Estimated by a model fitted to DFT

Q: What does ML-predicted r2SCAN+rVV10 give for hexagonal Ni3N(0001)/tetragonal SnO2(100) (remark: this method failed a lab check: work of separation)?
A: The work of separation (WoS) is 2.07 J/m^2.

Task: estimate the ML-predicted r2SCAN+rVV10 result for orthorhombic BaZnOS(010)/tetragonal ZnIn2Te4(001).
Answer: work of separation (WoS) 0.46 J/m^2

Task: estimate the ML-predicted r2SCAN+rVV10 result for cubic TiRe(110)/tetragonal MoB(001).
Answer: work of separation (WoS) 5.88 J/m^2

Task: estimate the ML-predicted r2SCAN+rVV10 result for tetragonal Ta2Ni(101)/tetragonal NbBO4(110) (remark: this method failed a lab check: work of separation).
Answer: work of separation (WoS) 2.65 J/m^2

Q: What does ML-predicted r2SCAN+rVV10 give for cubic TlBr(110)/cubic LuN(100)?
A: The work of separation (WoS) is 0.65 J/m^2.

Q: What does ML-predicted r2SCAN+rVV10 give for cubic PrMg(110)/tetragonal Zr3Te(110)?
A: The work of separation (WoS) is 2.29 J/m^2.

Task: estimate the ML-predicted r2SCAN+rVV10 result for P-3m1 CaMg2Bi2(0001) on P63/mmc MoTe2(0001).
Answer: work of separation (WoS) 0.38 J/m^2

Q: What does ML-predicted r2SCAN+rVV10 give for TiSi2(010) (Fddd)/TaN(10-11) (P-6m2)?
A: The work of separation (WoS) is 3.43 J/m^2.

Q: What does ML-predicted r2SCAN+rVV10 give for cubic YB12(111)/tetragonal W2B(101)?
A: The work of separation (WoS) is 5.4 J/m^2.

Q: What does ML-predicted r2SCAN+rVV10 give for tetragonal In(101)/tetragonal Zr3GeO8(101) (remark: this method failed a lab check: work of separation)?
A: The work of separation (WoS) is 1 J/m^2.

Q: What does ML-predicted r2SCAN+rVV10 give for I41md TaP(001) on Fm-3m SrTe(100) (remark: this method failed a lab check: work of separation)?
A: The work of separation (WoS) is 1.54 J/m^2.

Task: estimate the ML-predicted r2SCAN+rVV10 result for monoclinic Nb2Se3(10-1)/tetragonal InGaP2(100) [zincblende (110)] (remark: this method failed a lab check: work of separation).
Answer: work of separation (WoS) 0.41 J/m^2

Task: estimate the ML-predicted r2SCAN+rVV10 result for Fm-3m Rh2P(110) on Fm-3m ThGe(100).
Answer: work of separation (WoS) 2.63 J/m^2

Task: estimate the ML-predicted r2SCAN+rVV10 result for cubic Rh(110)/rhombohedral RbTmO2(10-14) (remark: this method failed a lab check: work of separation).
Answer: work of separation (WoS) 1.62 J/m^2

Q: What does ML-predicted r2SCAN+rVV10 give for P42/mnm MoO2(100) on C2/m TaSb2(20-1)?
A: The work of separation (WoS) is 0.74 J/m^2.

Q: What does ML-predicted r2SCAN+rVV10 give for P42/mnm MoO2(001) on Fm-3m InTe(100)?
A: The work of separation (WoS) is 0.91 J/m^2.

Q: What does ML-predicted r2SCAN+rVV10 give for tetragonal SrMoO4(001)/cubic CaO(100)?
A: The work of separation (WoS) is 0.56 J/m^2.

Q: What does ML-predicted r2SCAN+rVV10 give for P63mc MoN(10-11) on P42/mnm TaO2(101)?
A: The work of separation (WoS) is 2.78 J/m^2.

Task: estimate the ML-predicted r2SCAN+rVV10 result for cubic Mo(110)/rhombohedral SbI3(0001) (remark: this method failed a lab check: work of separation).
Answer: work of separation (WoS) 1.72 J/m^2

Q: What does ML-predicted r2SCAN+rVV10 give for CuZn(110) on IrO2(100) (rutile structure) (remark: this method has passed no lab check, and failed one on pairs that react)?
A: The interfacial cleavage energy is 2.7 J/m^2.

Q: What does ML-predicted r2SCAN+rVV10 give for cubic CdS(110)/cubic CsPbCl3(110)?
A: The work of separation (WoS) is 0.43 J/m^2.

Q: What does ML-predicted r2SCAN+rVV10 give for tetragonal In(110)/cubic LiTl(100)?
A: The work of separation (WoS) is 1.34 J/m^2.

Q: What does ML-predicted r2SCAN+rVV10 give for tetragonal Ta2Se(001)/cubic LaPb3(100)?
A: The work of separation (WoS) is 0.93 J/m^2.

Q: What does ML-predicted r2SCAN+rVV10 give for Im-3m V(100) on Pm-3m MgAg(111)?
A: The work of separation (WoS) is 2.68 J/m^2.